Estimates for ideal, clean interfaces

ML-r²SCAN+rVV10 gives I4/mmm SrGa4(112) on P63/mmc Ti(0001) a work of separation of 2.78 J/m².
ML-r²SCAN+rVV10 predicts that VN(100) on a KMgF3(100) substrate (remark: this method failed a lab check: work of separation) has a work of separation of 1.2 J/m².
ML-r²SCAN+rVV10 gives HfIr3(110) on a CsHgF3(110) substrate (remark: this method failed a lab check: work of separation) a work of separation of 2.75 J/m².
ML-r²SCAN+rVV10 gives TiSb2(101) on an Ag(100) substrate a work of separation of 1.6 J/m².